# A fitted model's guesses for materials that may not exist (not calculations)

We ran ML-DFT (r2SCAN) on amorphous Zr57Si43 oxynitride with 5% N (remark: a learned potential made the glass) and found that its ε(0) is 13.
When amorphous In40Zn33Al17Ga10 oxide is calculated with ML-DFT (r2SCAN) (remark: a learned potential made the glass), the ε(0) is 13.
When amorphous Ti46Lu40Ta14 oxide is calculated with ML-DFT (r2SCAN) (remark: a learned potential made the glass), the ε(0) is 21.
We ran ML-DFT (r2SCAN) on melt-quenched amorphous silicon aluminum lanthanum oxide (Al/(Si+Al+La) = 0.19, La/(Si+Al+La) = 0.15) (remark: a learned potential made the glass) and found that its ε(0) is 7.0.
When melt-quenched amorphous silicon lanthanum titanium oxide (La/(Si+La+Ti) = 0.36, Ti/(Si+La+Ti) = 0.24) is calculated with ML-DFT (r2SCAN) (remark: a learned potential made the glass), the ε(0) is 15.
When amorphous La49Lu36Fe15 oxide is calculated with ML-DFT (r2SCAN) (remark: a learned potential made the glass), the ε(0) is 21.
We ran ML-DFT (r2SCAN) on amorphous Na64N20H13O3 at 1.671 g/cm³ (remark: a learned potential made the glass) and found that its ε(0) is 10.
When amorphous Y52Nb39Hf9 oxide is calculated with ML-DFT (r2SCAN) (remark: a learned potential made the glass), the ε(0) is 21.
When melt-quenched amorphous TaAlBON (20.5 at.% Ta, 8.7 at.% Al, 8.7 at.% B, 31.7 at.% O and 30.4 at.% N) is calculated with ML-DFT (r2SCAN) (remark: a learned potential made the glass), the ε(0) is 16.
We ran ML-DFT (r2SCAN) on amorphous Ge23Te34Se43 (remark: a learned potential made the glass) and found that its ε(0) is 14.
We ran ML-DFT (r2SCAN) on melt-quenched amorphous SiCaYON (25.4 at.% Si, 16.7 at.% Ca, 1.8 at.% Y, 28.1 at.% O and 28.1 at.% N) (remark: a learned potential made the glass) and found that its ε(0) is 11.
We ran ML-DFT (r2SCAN) on melt-quenched amorphous Ti-Zr-Ge-Hf-O (cation ratio Ti:Zr:Ge:Hf = 49:40:7:4) (remark: a learned potential made the glass) and found that its ε(0) is 24.
We ran ML-DFT (r2SCAN) on amorphous Ta60Y40 oxynitride with 42% N (remark: a learned potential made the glass) and found that its ε(0) is 23.
When melt-quenched amorphous ZrMgBaON (23.1 at.% Zr, 14.3 at.% Mg, 4.6 at.% Ba, 43.5 at.% O and 14.5 at.% N) is calculated with ML-DFT (r2SCAN) (remark: a learned potential made the glass), the ε(0) is 20.
When melt-quenched amorphous tin tantalum indium lead oxide (Ta/(Sn+Ta+In+Pb) = 0.22, In/(Sn+Ta+In+Pb) = 0.17, Pb/(Sn+Ta+In+Pb) = 0.09) is calculated with ML-DFT (r2SCAN) (remark: a learned potential made the glass), the ε(0) is 17.
We ran ML-DFT (r2SCAN) on melt-quenched amorphous Zr-Si-Hf-O (cation ratio Zr:Si:Hf = 66:23:11) (remark: a learned potential made the glass) and found that its ε(0) is 17.